Surrogate-model predictions

| Crystal | Symmetry | System | Functional | Result |
|---|---|---|---|---|
| diamond-cubic germanium | Fd$\bar{3}$m | substitutional In atom adjacent to a substitutional vanadium atom | ML-estimated HSE06 | binding energy (positive if they attract) (In_Ge(-1) + vanadium_Ge(+1) → In_Ge–vanadium_Ge(0)) 0.65 eV |
| bromellite (beryllium oxide) | - | ($\mathrm{Fe_{i}}$–$\mathrm{O_{i}}$) defect complex | ML-HSE06 | binding energy (positive if they attract) (Fe_i(+1) + O_i(0) → Fe_i–O_i(+1)) 1.43 eV |
| diamond cubic silicon | - | substitutional Sb atom adjacent to a vanadium interstitial | surrogate HSE06 | binding energy (positive if they attract) (Sb_Si(+1) + vanadium_i(0) + e⁻ → Sb_Si–vanadium_i(0)) 0.34 eV |
| MgO | Fm-3m | Zr on Mg's site next to interstitial K | surrogate HSE06 | binding energy (positive if they attract) (Zr_Mg(0) + K_i(+1) → Zr_Mg–K_i(+1)) 0.26 eV |
| boron nitride | F$\bar{4}$3m | ($\mathrm{Ca_{B}}$–$\mathrm{V_{N}}$) defect complex | estimated HSE06 | binding energy (positive if they attract) (Ca_B(-1) + v_N(+1) → Ca_B–v_N(0)) 3.66 eV |
| β-silicon nitride | - | ($\mathrm{Y_{Si}}$–$\mathrm{H_{i}}$) defect complex | surrogate HSE06 | binding energy (positive if they attract) (Y_Si(-1) + H_i(+1) → Y_Si–H_i(0)) 1.46 eV |
| zircon-type hafnium silicate | - | ($\mathrm{Na_{Si}}$–$\mathrm{Na_{Si}}$) defect complex | estimated HSE06 | binding energy (positive if they attract) (Na_Si(-1) + Na_Si(0) → Na_Si–Na_Si(-1)) 2.2 eV |
| cubic yttrium oxide | - | ($\mathrm{Be_{Y}}$–$\mathrm{N_{i}}$) defect complex | ML-HSE06 | binding energy (positive if they attract) (between neutral defects) 2.8 eV |
| alpha-alumina | - | ($\mathrm{K_{Al}}$–$\mathrm{Mg_{Al}}$) defect complex | estimated HSE06 | binding energy (positive if they attract) (K_Al(+2) + Mg_Al(0) → K_Al–Mg_Al(+2)) 1.04 eV |
| calcium fluoride | Fm$\bar{3}$m | ($\mathrm{C_{Ca}}$–$\mathrm{H_{i}}$) defect complex | ML-estimated HSE06 | binding energy (positive if they attract) (C_Ca(0) + H_i(+1) → C_Ca–H_i(+1)) 3.07 eV |
| zinc-blende InP | F-43m | B on In's site next to Si on P's site | ML-predicted HSE06 | binding energy (positive if they attract) (between neutral defects) 0.33 eV |
| hafnium oxide | Pca2$_{1}$ | ($\mathrm{Al_{Hf}}$–$\mathrm{V_{Hf}}$) defect complex | ML-HSE06 | binding energy (positive if they attract) (between neutral defects) 1.16 eV |
| cubic diamond (carbon) | - | ($\mathrm{Mg_{C}}$–$\mathrm{Cl_{i}}$) defect complex | ML-estimated HSE06 | binding energy (positive if they attract) (Mg_C(-1) + Cl_i(+1) → Mg_C–Cl_i(0)) 4.13 eV |
| wurtzite aluminum nitride | - | ($\mathrm{Ag_{Al}}$–$\mathrm{Zn_{Al}}$) defect complex | surrogate HSE06 | binding energy (positive if they attract) (between neutral defects) 0.33 eV |
| monoclinic gallium oxide | - | ($\mathrm{Ge_{Ga}}$–$\mathrm{La_{Ga}}$) defect complex | surrogate HSE06 | binding energy (positive if they attract) (between neutral defects) 0.09 eV |
| 4H-silicon carbide | - | ($\mathrm{O_{C}}$–$\mathrm{Sn_{Si}}$) defect complex | estimated HSE06 | binding energy (positive if they attract) (Fermi level at the valence band's top) 0.37 eV |
| monoclinic zirconia | - | ($\mathrm{Cl_{i}}$–$\mathrm{F_{i}}$) defect complex | surrogate HSE06 | binding energy (positive if they attract) (Fermi level at the conduction band's bottom) 0.25 eV |
| zinc blende ZnTe | - | ($\mathrm{As_{Zn}}$–$\mathrm{Si_{Zn}}$) defect complex | surrogate HSE06 | binding energy (positive if they attract) (As_Zn(-1) + Si_Zn(+2) → As_Zn–Si_Zn(+1)) 0.9 eV |
| wurtzite gallium nitride | P6$_{3}$mc | ($\mathrm{Al_{Ga}}$–$\mathrm{Se_{N}}$) defect complex | ML-HSE06 | binding energy (positive if they attract) (Fermi level at the valence band's top) -0.09 eV |
| 2H-tungsten diselenide | P6$_{3}$/mmc | ($\mathrm{C_{i}}$–$\mathrm{H_{i}}$) defect complex | estimated HSE06 | binding energy (positive if they attract) (Fermi level at the valence band's top) -0.42 eV |
| bixbyite indium oxide | - | ($\mathrm{C_{O}}$–$\mathrm{Fe_{i}}$) defect complex | estimated HSE06 | binding energy (positive if they attract) (C_O(+2) + Fe_i(0) → C_O–Fe_i(+2)) 0.74 eV |
| alpha-quartz silica | - | ($\mathrm{Cu_{i}}$–$\mathrm{F_{i}}$) defect complex | surrogate HSE06 | binding energy (positive if they attract) (between neutral defects) 5.87 eV |
| cubic boron arsenide | - | ($\mathrm{Fe_{B}}$–$\mathrm{Na_{B}}$) defect complex | estimated HSE06 | binding energy (positive if they attract) (Fe_B(-1) + Na_B(-1) → Fe_B–Na_B(-2)) 0.11 eV |
| cubic zinc selenide | - | ($\mathrm{Al_{Zn}}$–$\mathrm{Ca_{Zn}}$) defect complex | ML-estimated HSE06 | binding energy (positive if they attract) (Al_Zn(+1) + Ca_Zn(0) → Al_Zn–Ca_Zn(+1)) 0.09 eV |
| zinc-blende GaSb | F-43m | Li on Ga's site next to a vacancy of Sb | estimated HSE06 | binding energy (positive if they attract) (Li_Ga(-2) + v_Sb(+1) → Li_Ga–v_Sb(-1)) 1.06 eV |
| anatase (titanium dioxide) | - | ($\mathrm{Sb_{Ti}}$–$\mathrm{Zr_{Ti}}$) defect complex | ML-HSE06 | binding energy (positive if they attract) (Sb_Ti(+1) + Zr_Ti(0) → Sb_Ti–Zr_Ti(+1)) -0.04 eV |
| A-lanthanum oxide | - | ($\mathrm{C_{La}}$–$\mathrm{Cl_{O}}$) defect complex | ML-predicted HSE06 | binding energy (positive if they attract) (Fermi level at the conduction band's bottom) 2.01 eV |
| zinc-blende GaAs | F-43m | I on As's site next to interstitial F | ML-predicted HSE06 | binding energy (positive if they attract) (I_As(+2) + F_i(-1) → I_As–F_i(+1)) 0.84 eV |
| alpha-quartz germanium dioxide | P3$_{1}$21 | ($\mathrm{F_{O}}$–$\mathrm{Na_{Ge}}$) defect complex | ML-predicted HSE06 | binding energy (positive if they attract) (F_O(+1) + Na_Ge(-2) → F_O–Na_Ge(-1)) 3.16 eV |
| ZrSiO4 | I41/amd | Ga on Si's site next to Y on Zr's site | ML-predicted HSE06 | binding energy (positive if they attract) (Ga_Si(0) + Y_Zr(0) → Ga_Si–Y_Zr(0)) 0.41 eV |
| 2H-WS2 | P63/mmc | C on S's site next to Zr on W's site | ML-predicted HSE06 | binding energy (positive if they attract) (C_S(0) + Zr_W(-2) → C_S–Zr_W(-2)) 0.1 eV |
| ceria (CeO2) | Fm-3m | Sc on Ce's site next to W on Ce's site | estimated HSE06 | binding energy (positive if they attract) (between neutral defects) 2.67 eV |